# Neural-network predictions

We ran ML-DFT-HSE06 on the (101) surface of Zn16Hf7WO32 (space group C2/m) (from the bulk band edges) and found that its valence band maximum below the vacuum level is 4.66 eV.

We ran ML-DFT-r2SCAN on an Y2O3(10-1) slab (space group C2/m) (from the bulk band edges) and found that its valence band maximum below the vacuum level is 5.93 eV.

When a ScTlSe2(0001) slab (space group R-3m) (from the bulk band edges) is calculated with ML-DFT-HSE06, the valence band maximum below the vacuum level is 3.43 eV.

When the (001) surface of LaFe2InSe4 (space group I-42m) (from the bulk band edges) is calculated with ML-DFT-HSE06, the valence band maximum below the vacuum level is 5.68 eV.

We ran ML-DFT-HSE06 on a Sr2SiO4(011) slab (space group P2_1/c) (from the bulk band edges) and found that its valence band maximum below the vacuum level is 6.39 eV.

When the (010) surface of BiTeSe (space group C2/m) (from the bulk band edges) is calculated with ML-r2SCAN+rVV10, the valence band maximum below the vacuum level is 5.00 eV.

When a TiCdLa2O6(11-1) slab (space group P2_1/c) (from the bulk band edges) is calculated with ML-DFT-HSE06, the valence band maximum below the vacuum level is 6.42 eV.

We ran ML-DFT-HSE06 on the (001) surface of Sc2SnSe5 (space group Pbam) (from the bulk band edges) and found that its valence band maximum below the vacuum level is 6.07 eV.

When a FeYO3(11-20) slab (space group R-3c) (from the bulk band edges) is calculated with ML-r2SCAN+U, the valence band maximum below the vacuum level is 6.32 eV.

When the (100) surface of Mg8Te7Se (space group F-43m) (from the bulk band edges) is calculated with ML-DFT-HSE06, the valence band maximum below the vacuum level is 6.91 eV.

We ran ML-r2SCAN+rVV10 on an IrCs2Cl2F4(001) slab (space group P-1) (from the bulk band edges) and found that its valence band maximum below the vacuum level is 5.36 eV.

We ran ML-r2SCAN+U on the (11-20) surface of Ba3Zn2O6 (space group R-3c) (from the bulk band edges) and found that its valence band maximum below the vacuum level is 3.30 eV.